Surrogate-model predictions

RuAl (110)–CoSi2 (110) interface by ML-r2SCAN+rVV10 (remark: this method has passed no lab check, and failed one on pairs that react) -> interfacial work of separation 4.24 J m-2
Sr2In2O5 (100) with an InGaAs2 (100) [zincblende (110)] overlayer by ML-r2SCAN+rVV10 -> interfacial work of separation 2.05 J m-2
Im-3m W(110) on Pnma BaCu2S2(100) by ML-r2SCAN+rVV10 (remark: this method failed a lab check: work of separation) -> interfacial work of separation 2.83 J m-2
V(110) on Al-ended Nb2AlC(0001) (211 MAX structure) by ML-r2SCAN+rVV10 (remark: this method has passed no lab check, and failed one on pairs that react) -> interfacial work of separation 4.16 J m-2
Fm-3m Pd(100) on P63mc InN(10-10) by ML-r2SCAN+rVV10 (remark: this method failed a lab check: work of separation) -> interfacial work of separation 2.55 J m-2
Re (0001)–OsB2 (210) interface by ML-r2SCAN+rVV10 (remark: this method has passed no lab check, and failed one on pairs that react) -> interfacial work of separation 4.27 J m-2
R-3m RbSmO2(0001) on P21/m V2O5(001) by ML-r2SCAN+rVV10 -> interfacial work of separation 1.18 J m-2
Ca3PN (110) with a Ru7B3 (11-20) overlayer by ML-r2SCAN+rVV10 (remark: this method failed a lab check: work of separation) -> interfacial work of separation 2.64 J m-2
P43212 Cu2S(101) on F-43m CdTe(110) by ML-r2SCAN+rVV10 -> interfacial work of separation 0.41 J m-2
Pnma HfSi(001) on F-43m YPtSb(110) by ML-r2SCAN+rVV10 (remark: this method failed a lab check: work of separation) -> interfacial work of separation 2.48 J m-2
PdGe (111) with a ZrRu (110) overlayer by ML-r2SCAN+rVV10 -> interfacial work of separation 3.57 J m-2
CaAgP (10-10) with a FePt (101) overlayer by ML-r2SCAN+rVV10 (remark: this method failed a lab check: work of separation) -> interfacial work of separation 2.52 J m-2
Ti (0001) with a Zr3AlN (001) overlayer by ML-r2SCAN+rVV10 -> interfacial work of separation 3.73 J m-2
Re (10-10) with a LaCd (100) overlayer by ML-r2SCAN+rVV10 -> interfacial work of separation 3.2 J m-2
P-4m2 InGaSb2(100) [zincblende (110)] on P63/mmc AgCoO2(0001) by ML-r2SCAN+rVV10 -> interfacial work of separation 1.56 J m-2
Ti2GaN (0001) with a Ti4O5 (100) overlayer by ML-r2SCAN+rVV10 -> interfacial work of separation 3.19 J m-2
Pm-3n Nb3Au(100) on Im-3m V(100) by ML-r2SCAN+rVV10 -> interfacial work of separation 4.46 J m-2
hexagonal GaN (11-20) with a SrTl (110) overlayer by ML-r2SCAN+rVV10 (remark: this method failed a lab check: work of separation) -> interfacial work of separation 1.3 J m-2
R-3m ScAlCO(01-12) on Fm-3m PbTe(100) by ML-r2SCAN+rVV10 -> interfacial work of separation 0.44 J m-2
Fm-3m GdSb(100) on Pm-3m LaPb3(100) by ML-r2SCAN+rVV10 -> interfacial work of separation 1.21 J m-2
Li2Te (111) with a ScB2 (0001) overlayer by ML-r2SCAN+rVV10 (remark: this method failed a lab check: work of separation) -> interfacial work of separation 0.96 J m-2
LaNi2 (111) with a V2C (010) overlayer by ML-r2SCAN+rVV10 -> interfacial work of separation 3.35 J m-2
P63/mmc K3Sb(10-10) on P42/nmc ZrO2(101) by ML-r2SCAN+rVV10 -> interfacial work of separation 0.44 J m-2
ZrSi2 (001) with a MnIr (110) overlayer by ML-r2SCAN+rVV10 -> interfacial work of separation 3.94 J m-2